Estimated by a model fitted to DFT

| Crystal | Method | Remark | Result |
|---|---|---|---|
| cubic LaMg2(110)/cubic ScPdSb(100) stack | ML-estimated r2SCAN+rVV10 | this method failed a lab check: work of separation | work per unit area to separate the interface into two free surfaces 1.84 J/m2 |
| RuO2(110)/Be(0001) interface | ML-estimated r2SCAN+rVV10 | this method has passed no lab check, and failed one on pairs that react | reversible work per unit area to separate the interface into two free surfaces 3.87 J/m2 |
| cubic ZnS(100)/β-ThCl4(001) stack | ML-estimated r2SCAN+rVV10 | - | work per unit area to separate the interface into two free surfaces 0.49 J/m2 |
| RuAl(110) on Al-ended Ti3AlC2(0001) (312 MAX structure) | ML-estimated r2SCAN+rVV10 | this method has passed no lab check, and failed one on pairs that react | reversible work per unit area to separate the interface into two free surfaces 4.07 J/m2 |
| trigonal La2O3(0001)/β-Lu2Si2O7(110) stack | ML-estimated r2SCAN+rVV10 | - | work per unit area to separate the interface into two free surfaces 1.46 J/m2 |
| Y2O3(110)/Ni(001) interface | ML-estimated r2SCAN+rVV10 | this method failed a lab check: a work of adhesion's change between two substrates | reversible work per unit area to separate the interface into two free surfaces 1.66 J/m2 |
| P63/mmc LaSeF(10-12) on Fm-3m ZrO2(111) | ML-estimated r2SCAN+rVV10 | - | work per unit area to separate the interface into two free surfaces 1 J/m2 |
| fcc Cu(111)/tetragonal Mo3B2(100) stack | ML-estimated r2SCAN+rVV10 | - | work per unit area to separate the interface into two free surfaces 4.01 J/m2 |
| monoclinic InTaO4(010)/orthorhombic Ca2Si(001) stack | ML-estimated r2SCAN+rVV10 | - | work per unit area to separate the interface into two free surfaces 1.84 J/m2 |
| bcc W(110)/hexagonal ZrB2(10-11) stack | ML-estimated r2SCAN+rVV10 | - | work per unit area to separate the interface into two free surfaces 4.8 J/m2 |
| cubic V3Sb(100)/cubic HfO2(110) stack | ML-estimated r2SCAN+rVV10 | this method failed a lab check: work of separation | work per unit area to separate the interface into two free surfaces 1.88 J/m2 |
| hexagonal Ru(10-11)/orthorhombic SrSn(010) stack | ML-estimated r2SCAN+rVV10 | - | work per unit area to separate the interface into two free surfaces 2.04 J/m2 |
| RuAl(110) on VN(110) (rock salt structure) | ML-estimated r2SCAN+rVV10 | this method has passed no lab check, and failed one on pairs that react | reversible work per unit area to separate the interface into two free surfaces 3.69 J/m2 |
| bcc Nb(110)/L12 Ni3Si(111) stack | ML-estimated r2SCAN+rVV10 | - | work per unit area to separate the interface into two free surfaces 4.56 J/m2 |
| cubic HoTe(100)/tetragonal LaOF(100) stack | ML-estimated r2SCAN+rVV10 | this method failed a lab check: work of separation | work per unit area to separate the interface into two free surfaces 0.82 J/m2 |
| Fm-3m Pd(100) on P63/mmc Zr2InN(10-10) | ML-estimated r2SCAN+rVV10 | - | work per unit area to separate the interface into two free surfaces 3.32 J/m2 |
| Im-3m Ta(100) on I4/mcm Zr2Ni(101) | ML-estimated r2SCAN+rVV10 | - | work per unit area to separate the interface into two free surfaces 3.96 J/m2 |
| tetragonal Co2B(110)/AlB2-type ThNi2(0001) stack | ML-estimated r2SCAN+rVV10 | - | work per unit area to separate the interface into two free surfaces 5.57 J/m2 |
| CoSi2(111)/Zn(0001) interface | ML-estimated r2SCAN+rVV10 | this method has passed no lab check, and failed one on pairs that react | reversible work per unit area to separate the interface into two free surfaces 1.97 J/m2 |
| cubic Fe(110)/antifluorite K2Te(110) stack | ML-estimated r2SCAN+rVV10 | this method failed a lab check: work of separation | work per unit area to separate the interface into two free surfaces 0.87 J/m2 |
| Fm-3m Ca(100) on Fm-3m K2O(111) | ML-estimated r2SCAN+rVV10 | this method failed a lab check: work of separation | work per unit area to separate the interface into two free surfaces 0.53 J/m2 |
| Fm-3m Co2FeAl(100) on Pm-3m CoGa(111) | ML-estimated r2SCAN+rVV10 | - | work per unit area to separate the interface into two free surfaces 3.9 J/m2 |
| tetragonal CoSn2(110)/orthorhombic AuSn4(010) stack | ML-estimated r2SCAN+rVV10 | - | work per unit area to separate the interface into two free surfaces 1.2 J/m2 |
| trigonal Ta2C(0001)/hexagonal MgB2(10-10) stack | ML-estimated r2SCAN+rVV10 | - | work per unit area to separate the interface into two free surfaces 5.72 J/m2 |
| B2 TiRe(110)/tetragonal Th2N2Te(103) stack | ML-estimated r2SCAN+rVV10 | this method failed a lab check: work of separation | work per unit area to separate the interface into two free surfaces 2.58 J/m2 |
| rhombohedral Ni3S2(01-12)/fcc Ag(110) stack | ML-estimated r2SCAN+rVV10 | - | work per unit area to separate the interface into two free surfaces 2 J/m2 |
| fcc Cu(100)/α-Ga(100) stack | ML-estimated r2SCAN+rVV10 | - | work per unit area to separate the interface into two free surfaces 2.4 J/m2 |
| Pm-3m PdCu3(100) on Pm-3m YMg(110) | ML-estimated r2SCAN+rVV10 | - | work per unit area to separate the interface into two free surfaces 3.31 J/m2 |
| L10 MnPt(110)/trigonal TiTe2(0001) stack | ML-estimated r2SCAN+rVV10 | - | work per unit area to separate the interface into two free surfaces 1.35 J/m2 |
| HfN(110)/Ir(001) interface | ML-estimated r2SCAN+rVV10 | this method has passed no lab check, and failed one on pairs that react | reversible work per unit area to separate the interface into two free surfaces 5.27 J/m2 |
| P63/mmc NbSe2(0001) on R-3m B6P(0001) | ML-estimated r2SCAN+rVV10 | this method failed a lab check: work of separation | work per unit area to separate the interface into two free surfaces 1.75 J/m2 |
| L12 ThRh3(110)/orthorhombic SrSn(001) stack | ML-estimated r2SCAN+rVV10 | - | work per unit area to separate the interface into two free surfaces 2.59 J/m2 |